Estimates for ideal, clean interfaces

| crystal | method | remark | interfacial work of separation [J/m²] |
|---|---|---|---|
| P63/mmc La(0001) on P-3m1 CaCd2As2(0001) | surrogate r²SCAN+rVV10 | this method failed a lab check: work of separation | 1.82 |
| orthorhombic molybdenum trioxide (100) covered by cubic potassium(100) | surrogate r²SCAN+rVV10 | this method failed a lab check: work of separation | 2.57 |
| hexagonal tantalum diboride (0001) covered by cubic LaNi2(111) | surrogate r²SCAN+rVV10 | - | 4.01 |
| Im-3m K(110) on P63/mmc AlTi4N3(0001) | surrogate r²SCAN+rVV10 | - | 1.07 |